Surrogate-model predictions

1. Ccce AuSn4(001) on P4/mmm MnGa(001): ML-estimated r2SCAN+rVV10 W_sep 2.45 J/m^2
2. Sr(111)/NbO(110) (niobium monoxide type): ML-estimated r2SCAN+rVV10 (remark: this method has passed no lab check, and failed one on pairs that react) W_sep 1.88 J/m^2
3. Ga2O3(01-12) (R-3c) with a Nb(110) (Im-3m) overlayer: ML-estimated r2SCAN+rVV10 (remark: this method failed a lab check: work of separation) W_sep 2.97 J/m^2
4. Co2Al9(011) (P2_1/c) with an Al(111) (Fm-3m) overlayer: ML-estimated r2SCAN+rVV10 W_sep 2.18 J/m^2